crystal, theory, electron Schottky barrier [eV]
SrHfO₃(001) with a Pb(111) overlayer, ML-r2SCAN+rVV10 with HSE06 band edges, 2.07
CeO₂(110) with a Fe(110) overlayer, ML-r2SCAN+rVV10 with HSE06 band edges, 0.66
Bi(0001) on KBr(110) (rock salt structure), ML-r2SCAN+rVV10 with HSE06 band edges, 2.74
KTaO₃(110) with an Os(0001) overlayer, ML-r2SCAN+rVV10 with HSE06 band edges, 0.00
YPO₄(100) with a Sc(0001) overlayer, ML-r2SCAN+rVV10 with HSE06 band edges, 2.57
Co(0001) on YTaO4(−111) (M′-fergusonite structure), ML-r2SCAN+rVV10 with HSE06 band edges, 1.86
Rh(111) on InTaO4(010) (wolframite structure), ML-r2SCAN+rVV10 with HSE06 band edges, 2.04
polar orthorhombic hafnia-type HfO₂(100) with a Co(0001) overlayer, ML-r2SCAN+rVV10 with HSE06 band edges, 2.08
BaSO₄(100) with a Pt₃Sn(111) overlayer, ML-r2SCAN+rVV10 with HSE06 band edges, 3.90
Pd(001) on Al2O3(0001) (corundum structure), ML-r2SCAN+rVV10 with HSE06 band edges, 5.66
Sr₂TiO₄(001) with a Rh(111) overlayer, ML-r2SCAN+rVV10 with HSE06 band edges, 1.08
YAlO₃(001) with an Ag(001) overlayer, ML-r2SCAN+rVV10 with HSE06 band edges, 3.55
Na₂O(110) with a Pb(111) overlayer, ML-r2SCAN+rVV10 with HSE06 band edges, 0.75
Cu3Au(111) on Sc2Si2O7(110) (thortveitite structure), ML-r2SCAN+rVV10 with HSE06 band edges, 2.09
Ca-terminated CaZrO₃(010) with a Cu(111) overlayer, ML-r2SCAN+rVV10 with HSE06 band edges, 2.15
Sn-terminated CaSnO₃(010) with a Ca(111) overlayer, ML-r2SCAN+rVV10 with HSE06 band edges, 0.27
Ti(0001) on SnO2(110) (rutile structure), ML-r2SCAN+rVV10 with HSE06 band edges, -0.41
BaSO₄(100) with a Sn(100) overlayer, ML-r2SCAN+rVV10 with HSE06 band edges, 3.23
YVO₄(110) with a TiAl(101) overlayer, ML-r2SCAN+rVV10 with HSE06 band edges, 0.30
Ni(001) on MgO(110) (rock salt structure), ML-r2SCAN+rVV10 with HSE06 band edges, 3.13
Be(0001) on BaO(001) (rock salt structure), ML-r2SCAN+rVV10 with HSE06 band edges, 2.51
Si-terminated La₂SiO₅(010) with a K(110) overlayer, ML-r2SCAN+rVV10 with HSE06 band edges, 1.03
AlN(101̄0) with a Mg(0001) overlayer, ML-r2SCAN+rVV10 with HSE06 band edges, 2.61
BeO(101̄0) with a Cr(110) overlayer, ML-r2SCAN+rVV10 with HSE06 band edges, 4.99